Machine-learning estimates, not calculations

We ran estimated r2SCAN+rVV10 on a C15 LuIr2(100)/cubic HfW2(100) stack and found that its interface separation energy is 6.55 J/m².
When an orthorhombic nickel germanide (101)/rhombohedral sodium yttrium sulfide (0001) stack is calculated with estimated r2SCAN+rVV10 (remark: this method failed a lab check: work of separation), the interface separation energy is 0.55 J/m².
When a rhombohedral molybdenum diboride (10-11)/hexagonal indium nitride (10-10) stack is calculated with estimated r2SCAN+rVV10 (remark: this method failed a lab check: work of separation), the interface separation energy is 2.84 J/m².
We ran estimated r2SCAN+rVV10 on P21/m ZrTe3(001) on Pnma Sb2Se3(100) (remark: this method failed a lab check: work of separation) and found that its interface separation energy is 0.26 J/m².